A fitted model's guesses for real and hypothetical materials (not calculations)

Crystal, Space group, Method, Effective mass (holes) [mₑ]
LiC2N3, "Pnma, No. 62", ML-r2SCAN+rVV10, 2.68